Neural-network predictions for materials that may not exist (not first-principles results):

Calculations on V₃GeO₉ (space group Pm) with ML-r2SCAN+U yield a bulk modulus K of 46.6 GPa.
With ML-r2SCAN+rVV10, we obtain for K₈PTe₄Se₃ (space group R3̄m) a bulk modulus K of 18.4 GPa.
Calculations on Pt₈Ni₂B (space group Amm2) with ML-DFT-r2SCAN yield a bulk modulus K of 238 GPa.
Calculations on WRb₄O₅ (space group P6₁) with ML-DFT-r2SCAN yield a bulk modulus K of 26.1 GPa.
Calculations on Be₂GeSiN₄ (space group P2₁) with ML-DFT-r2SCAN yield a bulk modulus K of 223 GPa.
With ML-r2SCAN+rVV10, we obtain for Sc₅La₃O₈Cl₈ (space group P4/mbm) a bulk modulus K of 74 GPa.
With ML-DFT-r2SCAN, we obtain for Ga₃₆AsN₃₅ (space group Pm) a bulk modulus K of 186 GPa.
With ML-DFT-r2SCAN, we obtain for RbPuP2O7 (space group C2/c) a bulk modulus K of 53 GPa.